Estimated by a model fitted to DFT

1. Fm-3m CeO2(110) on P4mm PbTiO3(100): estimated r2SCAN+rVV10 W_sep 1.88 J/m²
2. ScSi(111) grown on Ti₅Al₂C₃(0001): estimated r2SCAN+rVV10 W_sep 3.38 J/m²
3. Rh(100) grown on tetragonal BaTiO₃(100): estimated r2SCAN+rVV10 (remark: this method failed a lab check: work of separation) W_sep 1.89 J/m²
4. ScSb(100) grown on Si(110): estimated r2SCAN+rVV10 (remark: this method failed a lab check: work of separation) W_sep 1.36 J/m²
5. Ta₂C(011̄1) grown on RuAl(110): estimated r2SCAN+rVV10 W_sep 4.43 J/m²
6. Ta₂N(101̄0) grown on Mo₅Ge₃(101): estimated r2SCAN+rVV10 W_sep 4.5 J/m²
7. Pt₃Si(111̄) grown on Zn₂V₂O₇(110): estimated r2SCAN+rVV10 (remark: this method failed a lab check: work of separation) W_sep 0.99 J/m²
8. Pnma Ni2Si(100) on I4/mcm Mo5Ge3(110): estimated r2SCAN+rVV10 W_sep 3.99 J/m²
9. Fdd2 Ba3P4(100) on P-3m1 SnS2(0001): estimated r2SCAN+rVV10 W_sep 0.61 J/m²
10. Pm-3m YbPd(111) on P4/nmm LaOF(100): estimated r2SCAN+rVV10 (remark: this method failed a lab check: work of separation) W_sep 1.56 J/m²
11. TiAl₃(112) grown on HoTl(100): estimated r2SCAN+rVV10 W_sep 2.58 J/m²
12. P63mc GaN(0001)B on Pmc21 AlInN2(010) [wurtzite (10-10)]: estimated r2SCAN+rVV10 W_sep 2.94 J/m²
13. Li₂CeP₂(0001) grown on cubic BN(110): estimated r2SCAN+rVV10 W_sep 0.88 J/m²
14. Pm-3m CuAu3(110) on P63/mmc La(0001): estimated r2SCAN+rVV10 W_sep 3.38 J/m²
15. P4/mmm FeNi(101) on F-43m BAs(111)B: estimated r2SCAN+rVV10 (remark: this method failed a lab check: work of separation) W_sep 2.85 J/m²
16. LaCu₂(101̄1) grown on WO₃(001): estimated r2SCAN+rVV10 (remark: this method failed a lab check: work of separation) W_sep 1.97 J/m²
17. ZrN(100) grown on RbCaF₃(110): estimated r2SCAN+rVV10 (remark: this method failed a lab check: work of separation) W_sep 0.89 J/m²
18. Zr₂Si(001) grown on Ba₅Sb₄(100): estimated r2SCAN+rVV10 (remark: this method failed a lab check: work of separation) W_sep 2 J/m²
19. MgCu₂(110) grown on AlAs(110): estimated r2SCAN+rVV10 (remark: this method failed a lab check: work of separation) W_sep 1.74 J/m²
20. ZrIr₃(100) grown on AuSn(101̄0): estimated r2SCAN+rVV10 W_sep 3.2 J/m²
21. Ta₅Ge₃(101) grown on monoclinic MoO₂(101̄): estimated r2SCAN+rVV10 W_sep 3.08 J/m²
22. TaNi₃(001) grown on ZrH₂(101): estimated r2SCAN+rVV10 W_sep 3.14 J/m²
23. CaS(100) grown on MgAl₂C₂(0001): estimated r2SCAN+rVV10 W_sep 0.67 J/m²
24. RbBr(110) grown on TeO₃(011̄2): estimated r2SCAN+rVV10 W_sep 0.74 J/m²
25. InNbO₄(010) grown on FeAs₂(010): estimated r2SCAN+rVV10 W_sep 0.75 J/m²
26. MnPS₃(001) grown on 4H SiC(0001)A: estimated r2SCAN+rVV10 W_sep 1.58 J/m²
27. YMg(100) grown on Cs₂S₃(010): estimated r2SCAN+rVV10 (remark: this method failed a lab check: work of separation) W_sep 2.69 J/m²
28. ZrMo₂(110) grown on InAs(110): estimated r2SCAN+rVV10 (remark: this method failed a lab check: work of separation) W_sep 2.67 J/m²
29. monoclinic MoO₂(101̄) grown on cubic ZrO₂(110): estimated r2SCAN+rVV10 (remark: this method failed a lab check: work of separation) W_sep 1.16 J/m²
30. Si(100) grown on NaYS₂(101̄4): estimated r2SCAN+rVV10 W_sep 1.12 J/m²
31. MoN(101̄0) grown on NbAu₂(112̄0): estimated r2SCAN+rVV10 W_sep 3.39 J/m²
32. YAlO₃(010) (orthorhombic perovskite structure)/Ru(0001) interface: estimated r2SCAN+rVV10 (remark: this method failed a lab check: a work of adhesion's change between two substrates) W_sep 2.31 J/m²